# Surrogate-model predictions (not calculations)

compound; functional; remark; mass density [g cm⁻³]
a-Hf0.77W0.23O2.23; ML-r2SCAN+rVV10; a learned potential made the glass; 8.29
a-Ge0.32Sb0.13Te0.55; ML-r2SCAN+rVV10; a learned potential made the glass; 5.64
a-W0.85Ge0.15O2.85; ML-r2SCAN+rVV10; a learned potential made the glass; 5.16
amorphous Si54Zr46 oxynitride with 28% N; ML-r2SCAN+rVV10; a learned potential made the glass; 3.99